At the ML-r2SCAN meta-GGA level, the (11$\bar{2}$0) facet of Ca$_{4}$Ni$_{3}$O$_{10}$ (P$\bar{3}$m1, #164) shows a surface energy of 1.2 J/m².